Surrogate-model predictions

{"formula": "Rh(001) deposited on N-terminated δ-MoN-type MoN(11−20)", "xc": "surrogate r2SCAN+rVV10", "remark": "this method has passed no lab check, and failed one on pairs that react", "work of separation (WoS) [J m-2]": 2.82}